Machine-learning estimates, not calculations

Task: estimate the ML-predicted DFT-HSE06 result for a nearest-neighbor $\mathrm{Sn_{Si}}$–$\mathrm{Ag_{C}}$ pair in 4H-carborundum.
Answer: binding energy E$_{b}$ (positive means attraction) for $\mathrm{Ag_{C}}^{••}$ + $\mathrm{Sn_{Si}}^{×}$ ⇌ ($\mathrm{Ag_{C}}$–$\mathrm{Sn_{Si}}$)$^{••}$ 0.23 eV